Surrogate-model predictions for possibly hypothetical materials (not calculations).

Compound; Space group; Case; Theory; Remark; Result
amorphous Al80Hf14Si6 oxynitride with 21% N; -; -; ML-r2SCAN; a learned potential made the glass; static relative permittivity εr 10
SrNiPdNb5; Imm2; -; ML-r2SCAN; -; rigidity modulus 44 GPa
Rb4CdU3O12; Im-3m; Cl on O's site; ML-r²SCAN with HSE06 band edges; further charges may be stable; ε(+/0) − Ev 2.4 eV
YSb/β-Ga₂O₃(2̄01) metal-semiconductor junction; -; -; ML-r²SCAN with HSE06 band edges; this method failed a lab check; n-type Schottky barrier -0.1 eV